Estimates, from a fitted model

For each compound: ML-estimated θ_D [K]; ML-estimated volume per atom [Å³]
Tb<sub>3.6</sub>La<sub>0.4</sub>Sb<sub>3</sub> | 221 28.0
LuAgTi<sub>4</sub> | 291 19.05
Mo<sub>2</sub>Pd | 377 15.17
Mo<sub>3</sub>In | 410 16.49
Ca<sub>0.11</sub>Sr<sub>0.89</sub>Pd<sub>3</sub>P | 227 17.78
Ba<sub>0.42</sub>Ni<sub>4</sub>Sb<sub>9.8</sub>Sn<sub>2.2</sub> | 253 23.2
Ge<sub>0.2</sub>Te<sub>0.4</sub>Pb<sub>0.6</sub>Se<sub>0.8</sub> | 150 29.3
In<sub>1.01</sub>Co<sub>0.4653</sub>Cd<sub>0.0297</sub>Ni<sub>0.495</sub> | 287 16.38
CsBaF3 | 220 23.5
LaCo<sub>2</sub>B<sub>2</sub>C (I4/mmm, No. 139) | 490 11.81
K<sub>2</sub>Fe<sub>2</sub>Cu<sub>4</sub>Si<sub>4</sub>O<sub>15</sub> | 437 12.49
Ca<sub>3</sub>GaAs<sub>3</sub> | 304 24.7
FeRuMoSi | 430 12.85
Ni<sub>4</sub>OsH<sub>6</sub> | 429 7.01
Nb<sub>0.7</sub>Ru<sub>1.3</sub> | 372 14.98
Rb<sub>4</sub>Al<sub>9</sub>Se<sub>9</sub> | 207 28.2
La3Sb5Y | 232 29.8
Zr<sub>3</sub>SiC<sub>2</sub> | 595 14.82
AlIn<sub>5</sub>S<sub>8</sub> | 252 22.5
CrIn<sub>2</sub>Te<sub>4</sub> | 158 31.2
Ti0.4Zr1.6Nb3C2N3 | 640 11.27
Ge<sub>0.74</sub>Sn<sub>0.26</sub> | 302 25.3
Rb<sub>2</sub>CdGe | 133 39.4
AlSi<sub>2</sub>W<sub>5</sub> | 420 14.38